1. Pt3Pd3Am4Ba8Br6 (Cmmm): ML-r2SCAN+rVV10 bulk/shear modulus ratio 2.3
2. C7H7MgNO6 (C2/c): ML-r2SCAN+rVV10 bulk/shear modulus ratio 1.9
3. NbTaHf2La2O12 (C2): ML-DFT (r2SCAN) bulk/shear modulus ratio 2.3
4. CrSiV2O10 (P-4m2): ML-r2SCAN+rVV10 bulk/shear modulus ratio 1.5
5. magnesium hafnium nitride (MgHf2N3) (Immm): ML-DFT (r2SCAN) bulk/shear modulus ratio 1.3
6. Gd4Si2O7S3 (I4_1/amd): ML-DFT (r2SCAN) bulk/shear modulus ratio 2.1
7. magnesium tin oxide (MgSnO) (P4/nmm): ML-DFT (r2SCAN) bulk/shear modulus ratio 2.3
8. NiOBr2 (P-62m): ML-r2SCAN+U+rVV10 bulk/shear modulus ratio 2.1
9. La4As2SnS (P2/m): ML-r2SCAN+rVV10 bulk/shear modulus ratio 1.8
10. Ba10La12Mg5Cu3 (P-3): ML-DFT (r2SCAN) bulk/shear modulus ratio 1.9
11. Cu-Zn-In compound Cu8ZnIn2 (C2/m): ML-DFT (r2SCAN) bulk/shear modulus ratio 3.5
12. Ca-La-Pt compound Ca3LaPt2 (Pmc2_1): ML-DFT (r2SCAN) bulk/shear modulus ratio 2.8
13. SiAg2Sn4Ge4Au (P4mm): ML-DFT (r2SCAN) bulk/shear modulus ratio 4.2
14. Cu3InNb3Ca2Ge (P-3m1): ML-DFT (r2SCAN) bulk/shear modulus ratio 2.3
15. GdSrO2F (Pnma): ML-DFT (r2SCAN) bulk/shear modulus ratio 2.3
16. Sc12V27Co3Si2Sn18 (P6_3mc): ML-DFT (r2SCAN) bulk/shear modulus ratio 1.6